Task: estimate the ML-DFT (r2SCAN) result for orthorhombic In₅Pd₃Sc₂ (Cmcm).
Answer: electronic density of states at the Fermi level N(EF) 0.407 per eV per atom

Task: estimate the ML-DFT (r2SCAN) result for rhombohedral Rh₅NiMn₉Ti₆Hf₃ (R3̄m).
Answer: electronic density of states at the Fermi level N(EF) 0.591 per eV per atom

Task: estimate the ML-DFT (r2SCAN) result for orthorhombic Pd₃Rh₂Ho (Pmmn).
Answer: electronic density of states at the Fermi level N(EF) 0.86 per eV per atom

Q: What does ML-DFT (r2SCAN) give for La2Co2Mn (C2/c)?
A: The electronic density of states at the Fermi level N(EF) is 0.700 per eV per atom.